RhInTi2Ta2Sr in R-3m; ML-r2SCAN meta-GGA; free-carrier plasma frequency 2.48 eV
RuV3Ta2 in R-3m; ML-r2SCAN meta-GGA; free-carrier plasma frequency 3.97 eV
Sn2Sc2La2O in I4/mmm; ML-r2SCAN meta-GGA; free-carrier plasma frequency 1.90 eV
Ba3SrZn2Ga2PtRh in P3m1; ML-r2SCAN meta-GGA; free-carrier plasma frequency 3.07 eV